Estimated by a model fitted to DFT

Calculations on the Ga(Zn)-Zn(i) complex in ZnO with ML-HSE06 (remark: shallow levels aren't counted) yield a transition level above valence band (+3/+1) of 2.27 eV.
With estimated HSE06, we obtain for the Cd(Be)-Te(O) complex in α-BeO a binding energy (positive if they attract) (between neutral defects) of 0.61 eV.
Calculations on the Sn(Al)-H(i) complex in alpha-Al2O3 with surrogate HSE06 (remark: shallow levels aren't counted) yield a transition level above valence band (+2/0) of 4.45 eV.
With ML-predicted HSE06, we obtain for the N(O)-Li(i) complex in hexagonal La2O3 (P-3m1) (remark: shallow levels aren't counted) a transition level above valence band (0/-2) of 5.18 eV.